According to ML-hybrid DFT (HSE06), Tl₃InS₃ (P2₁/m) has an estimated minimum vertical gap between the valence and conduction bands of 1.57 eV.

At the ML-DFT (r2SCAN) level, Ni₅SiP (P4/mmm) shows an elastic stiffness constant C12 of 167 GPa.

At the ML-DFT (r2SCAN) level, NbCu2Sc (P4/mmm) shows an rms band velocity at the Fermi level of 4.83 ×10⁵ m/s.

According to ML-DFT (r2SCAN), Sc₂SiS (R3̄m) has an elastic stiffness constant C11 of 145 GPa.

At the ML-r²SCAN+U+rVV10 level, Na₃MnBr₆ (C2/c) shows a magnetization of 0.177 T.

According to ML-r²SCAN+rVV10 with HSE06 band edges, the tetragonal ScVO₄ (100)/tetragonal Si₃Ge (110) [diamond structure (100)] heterojunction has a barrier height for electrons going from the substrate to the film of -0.26 eV.

According to ML-DFT (r2SCAN), Na3Ca2RhO6 (C2) has a rate of change of the band gap with pressure of -7 meV/GPa.

According to ML-DFT (r2SCAN), VCoSb (P4/mmm) has a maximum plasma energy ħω_p of 2.98 eV.